Machine-learning estimates, not calculations

Pm-3m LaCd(110) on Pm-3m SmRh(110) was studied in ML-estimated r²SCAN+rVV10, where its work per unit area to separate the interface into two free surfaces equals 2.13 J m-2.

Within ML-estimated r²SCAN+rVV10, I4/m Zr5Te4(100) on Cmm2 V2MoO8(010) (remark: this method failed a lab check: work of separation) is found to have a work per unit area to separate the interface into two free surfaces of 1.2 J m-2.

NbAu2(10-10) on top of Cu3Sn(100) was studied in ML-estimated r²SCAN+rVV10, where its work per unit area to separate the interface into two free surfaces equals 3.49 J m-2.

Sm(0001) on top of PrCd(110) was studied in ML-estimated r²SCAN+rVV10, where its work per unit area to separate the interface into two free surfaces equals 2.01 J m-2.

the interface between Sc(0001) and Al2O3(01−12) (corundum type) was studied in ML-estimated r²SCAN+rVV10 (remark: this method failed a lab check: a work of adhesion's change between two substrates), where its reversible work per unit area to separate the interface into two free surfaces equals 1.98 J m-2.

Sr2Ru3O10(100) on top of SbI3(0001) was studied in ML-estimated r²SCAN+rVV10 (remark: this method failed a lab check: work of separation), where its work per unit area to separate the interface into two free surfaces equals 0.32 J m-2.

Sc5Ge3(10-10) on top of InGaAs2(112) [zincblende (110)] was studied in ML-estimated r²SCAN+rVV10 (remark: this method failed a lab check: work of separation), where its work per unit area to separate the interface into two free surfaces equals 2.1 J m-2.

Cu6Sn5(001) on top of Cd(0001) was studied in ML-estimated r²SCAN+rVV10, where its work per unit area to separate the interface into two free surfaces equals 1.37 J m-2.

Within ML-estimated r²SCAN+rVV10, I4/mmm In(101) on P21/c Ca3WO6(001) (remark: this method failed a lab check: work of separation) is found to have a work per unit area to separate the interface into two free surfaces of 0.88 J m-2.

Fm-3m Al(110) on Pnnm InS(010) was studied in ML-estimated r²SCAN+rVV10 (remark: this method failed a lab check: work of separation), where its work per unit area to separate the interface into two free surfaces equals 1.22 J m-2.

GaSe(0001) [P63/mmc] on top of cubic ZnS(111)A was studied in ML-estimated r²SCAN+rVV10, where its work per unit area to separate the interface into two free surfaces equals 0.23 J m-2.

the interface between Pb(001) and C49-structured ZrSi2(001) was studied in ML-estimated r²SCAN+rVV10 (remark: this method has passed no lab check, and failed one on pairs that react), where its reversible work per unit area to separate the interface into two free surfaces equals 1.17 J m-2.

Within ML-estimated r²SCAN+rVV10, Rh(110) on top of AgInTe2(110) (remark: this method failed a lab check: work of separation) is found to have a work per unit area to separate the interface into two free surfaces of 2.49 J m-2.

Within ML-estimated r²SCAN+rVV10, Immm LiC(101) on P-3m1 SrZn2P2(10-11) is found to have a work per unit area to separate the interface into two free surfaces of 0.85 J m-2.

Sr3Ti2O7(001) on top of Pr2O2S(01-11) was studied in ML-estimated r²SCAN+rVV10, where its work per unit area to separate the interface into two free surfaces equals 0.96 J m-2.

Mo(111) on top of Nb2B3(111) was studied in ML-estimated r²SCAN+rVV10, where its work per unit area to separate the interface into two free surfaces equals 4.01 J m-2.

Within ML-estimated r²SCAN+rVV10, BaPd(010) on top of InTe(111) is found to have a work per unit area to separate the interface into two free surfaces of 1.25 J m-2.

Within ML-estimated r²SCAN+rVV10, RbPrSe2(0001) on top of CaCd2P2(0001) is found to have a work per unit area to separate the interface into two free surfaces of 0.4 J m-2.

Te2SO7(110) on top of ZnF2(101) was studied in ML-estimated r²SCAN+rVV10, where its work per unit area to separate the interface into two free surfaces equals 0.74 J m-2.

Within ML-estimated r²SCAN+rVV10, Nb4O5(100) on top of CoAl(110) is found to have a work per unit area to separate the interface into two free surfaces of 3.4 J m-2.

AuSn(10-11) on top of ZrNi3(0001) was studied in ML-estimated r²SCAN+rVV10, where its work per unit area to separate the interface into two free surfaces equals 2.73 J m-2.

Within ML-estimated r²SCAN+rVV10, the interface between Zr(0001) and Co2Si-structured Ni2Si(210) (remark: this method has passed no lab check, and failed one on pairs that react) is found to have a reversible work per unit area to separate the interface into two free surfaces of 4.24 J m-2.

Cu(110) on top of ScAuSn(110) was studied in ML-estimated r²SCAN+rVV10 (remark: this method failed a lab check: work of separation), where its work per unit area to separate the interface into two free surfaces equals 2.8 J m-2.

PdTe(0001) on top of TbMg(110) was studied in ML-estimated r²SCAN+rVV10, where its work per unit area to separate the interface into two free surfaces equals 2.74 J m-2.